Throughout this document, values are a machine-learned model's estimates of what the named functional would produce, not calculations or measurements. Some random noise has been added.

With the surrogate DFT-r2SCAN functional, the relaxed work of adhesion for Au (001) deposited over hydrogen at an areal density of 5.1 nm^-2 on HfGeO4 (001) (remark: not checked against measurements) works out to 0.2 J m-2.
Next is an overlayer of Ag (001) on MgF2 (100) with 9.5 atoms of hydrogen per square nanometre at the buried interface (remark: this method failed a lab check: a work of adhesion's change between two substrates), where surrogate r²SCAN+rVV10 puts the impurity-modified work of separation at 0.4 J m-2.
Our surrogate r²SCAN+rVV10 estimate of the work of separation (relaxed, with the impurity staying on whichever surface gives the lower energy) for RuB2 (110) covered first with boron impurities at 4.6e14 cm⁻² and then with Pb (111) (remark: this method has passed no lab check, and failed one on pairs that react) is 1.5 J m-2.
Entry for the Cu (111)/CaO (001) junction incorporating fluorine impurities at 1.3e15 cm⁻² (remark: not checked against measurements): surrogate DFT-r2SCAN work of adhesion (energy per area to part the interface into relaxed surfaces, leaving the impurity where the energy is lower) = about 1.26 J m-2.
For a system consisting of the Pt (111)/Pt-terminated PtCoO2 (0001) boundary decorated with fluorine at 0.86 monolayer coverage (remark: this method has passed no lab check, and failed one on pairs that react), the surrogate r²SCAN+rVV10 work of separation (relaxed, with the impurity staying on whichever surface gives the lower energy) is 1.9 J m-2.
At the surrogate r²SCAN+rVV10 level, the relaxed adhesion energy (work per area to split the interface, minimized over which surface keeps the impurity) for the Au (111)/TaSi2 (10-11) interface after the addition of sulfur at 4.5 atoms per nm² (remark: this method has passed no lab check, and failed one on pairs that react) is about 0.8 J m-2.
Next is a layer of Ta (110) on a substrate of YTaO4 (010) with sulfur at 5.6 atoms per nm² sandwiched between them (remark: not checked against measurements), where surrogate DFT-r2SCAN puts the relaxed separation energy per unit area at 0.0 J m-2.
The short answer is that the surrogate r²SCAN+rVV10 relaxed work of separation for a film of Bi (0001) on Mo-terminated SrMoO3 (001) with boron at a dose of 8.2e14 cm^-2 at the interface (remark: this method has passed no lab check, and failed one on pairs that react) is 1.1 J m-2.
